# Values estimated by a neural network for known or invented materials

With ML-r2SCAN+rVV10 with HSE06 band edges, we obtain for a rhombohedral BaTiO$_{3}$ (11$\bar{2}$0)/orthorhombic InI (001) heterostructure, lattice match 3 a valence band offset ΔE$_{v}$ (positive if lower in InI) of -2.75 eV. Calculations on ScNiNa$_{2}$O$_{4}$ (010) (space group P$\bar{1}$, triclinic) (from the bulk band edges) with ML-hybrid DFT (HSE06) yield an ionization potential of 5.08 eV. Calculations on HgLiTeI (space group R3m, rhombohedral) with ML-hybrid DFT (HSE06) yield a predicted band gap of 1.51 eV. With ML-r2SCAN+rVV10, we obtain for ZnCu4Si4Pd3 (space group P-4m2) a formation energy from the elements of -0.20 eV/atom.